Mg2ScAu in P21/m by ML-DFT (r2SCAN) => ħω_p 3.80 eV
LuScAlCu4IrO2 in P4/mmm by ML-DFT (r2SCAN) => ħω_p 3.70 eV